| Compound | Method | Shortest distance across [Å] |
|---|---|---|
| orthorhombic Ca2SiO4(010)/2H-AgAlO2(11-20) stack | ML-r²SCAN+rVV10 | 1.86 |
| R-3m AgInO2(01-12) on Pnma Mg2SiO4(010) | ML-r²SCAN+rVV10 | 1.99 |
| P63/mmc InSe(0001) on I4/mcm CuAl2(110) | ML-r²SCAN+rVV10 | 2.68 |
| orthorhombic InSbS3(001)/cubic NiMnSb(111) stack | ML-r²SCAN+rVV10 | 2.19 |
| trigonal Ta2C(01-11)/orthorhombic InS(100) stack, lattice match 3 | ML-r²SCAN+rVV10 | 2.37 |
| Fm-3m LiI(100) on R-3m LiCoO2(10-14) | ML-r²SCAN+rVV10 | 1.93 |
| cubic CdSe(110)/rock-salt KF(100) stack | ML-r²SCAN+rVV10 | 2.27 |
| cubic SrCl2(110)/fcc Au(110) stack, lattice match 2 | ML-r²SCAN+rVV10 | 2.65 |
| I-42d CdSnP2(100) on Fm-3m Li2Se(111), fit 2 | ML-r²SCAN+rVV10 | 2.48 |
| Pm-3m SrTiO3(110) on Pmmn CuTe(001) | ML-r²SCAN+rVV10 | 3.16 |
| hexagonal LaGa2(0001)/hexagonal WS2(0001) stack | ML-r²SCAN+rVV10 | 2.87 |
| cubic ZnS(110)/trigonal La2O2Se(0001) stack | ML-r²SCAN+rVV10 | 1.98 |
| 4H-CdBr2(0001) [4H polytype]/orthorhombic BaSiO3(001) stack | ML-r²SCAN+rVV10 | 3.20 |
| ferroelectric orthorhombic HfO2(100)/β-BaO2H2(001) stack | ML-r²SCAN+rVV10 | 2.00 |
| hexagonal V2AlC(0001)/cubic Mo3Ge(110) stack | ML-r²SCAN+rVV10 | 2.47 |
| trigonal GeO2(10-10)/thortveitite-type In2Si2O7(010) stack | ML-r²SCAN+rVV10 | 1.81 |